Estimated by a model fitted to DFT

Crystal; Symmetry; Case; Method; Result
monoclinic HfO2; -; Lu on Hf's site next to Sn on Hf's site; ML-estimated HSE06; binding energy for Lu_Hf(-1) + Sn_Hf(-2) → Lu_Hf–Sn_Hf(-3) -0.32 eV
α-Al2O3; -; Si_Al-Li_i complex; ML-estimated HSE06; binding energy (positive if they attract) (Si_Al(-1) + Li_i(+1) → Si_Al–Li_i(0)) 1.47 eV
wurtzite GaN; P63mc; Ag on Ga's site next to Mn on Ga's site; estimated HSE06; complex binding energy, Ag_Ga(0) + Mn_Ga(0) → Ag_Ga–Mn_Ga(0) 1.03 eV
rutile SnO2; -; single Li atom replacing Sn and the C_O substitutional defect on neighbouring sites; ML-predicted HSE06; binding energy (Fermi level at the conduction band's bottom) 2.92 eV